ML-r2SCAN gives Ba2Ge4O12Pd in P1 a predicted volumetric deformation potential of the energy gap of -1.77 eV. ML-r²SCAN+rVV10 gives Y2SnTe4 in C2/m a predicted volumetric deformation potential of the energy gap of 3.66 eV. ML-r2SCAN predicts that zirconium titanium nitride (Zr2TiN4) in Fd-3m has a predicted volumetric deformation potential of the energy gap of 0.57 eV. ML-r2SCAN predicts that O24P6ScTa3 in R3 has a predicted volumetric deformation potential of the energy gap of -2.70 eV. ML-r2SCAN predicts that AgAl5Pt2Se16Y4 in P-42m has a predicted volumetric deformation potential of the energy gap of 0.70 eV. ML-r2SCAN predicts that Ca3Sm2Ga6S15 in P-4m2 (remark: 4f levels left out) has a predicted volumetric deformation potential of the energy gap of -0.19 eV. ML-r²SCAN+U predicts that F8FeLaNb2O4 in Cmc21 has a predicted volumetric deformation potential of the energy gap of -1.07 eV. ML-r2SCAN gives ClLu3O4 in P2/c a predicted volumetric deformation potential of the energy gap of -2.01 eV. ML-r2SCAN predicts that magnesium zinc oxide (Mg3ZnO4) in P-43m has a predicted volumetric deformation potential of the energy gap of -3.92 eV. ML-r²SCAN+U predicts that As6Mn2Ni2O26Ti3 in Cm has a predicted volumetric deformation potential of the energy gap of 0.63 eV. ML-r²SCAN+rVV10 gives Mg2SSb2Te4 in P-3m1 a predicted volumetric deformation potential of the energy gap of 3.13 eV. ML-r²SCAN+U+rVV10 gives H18Mn2O10Re6Ta2Te2 in P21/c a predicted volumetric deformation potential of the energy gap of 1.39 eV.